compound; functional; result
film of tetragonal Sn (100) on cubic Fe (100), lattice match 2; ML-r2SCAN+rVV10; ΔΦ (Sn relative to Fe) 0.23 eV
film of cubic LaTe (100) on cubic NdSe (100); ML-r2SCAN+rVV10; ΔΦ (LaTe relative to NdSe) 0.27 eV
film of body-centered cubic Li (110) on orthorhombic TaNi₃ (100); ML-r2SCAN+rVV10; ΔΦ (Li relative to TaNi₃) -1.72 eV
film of body-centered cubic Na (110) on tetragonal Mo₂N (100); ML-r2SCAN+rVV10; ΔΦ (Na relative to Mo₂N) -1.13 eV